Estimates from a network trained on simulations (not simulated directly):

ML-DFT-r2SCAN run on Ba3SrIn6O2 (space group Ama2) finished: lightness in the CIE L*a*b* color space = 77
ML-r2SCAN+rVV10 with HSE06 band edges run on CdIn2Se2S2 (space group P1), Se on S's site, in the growth that favours it most (remark: further charges may be stable) finished: energy of formation for net charge 0 with the electron chemical potential at the VBM = 0.0 eV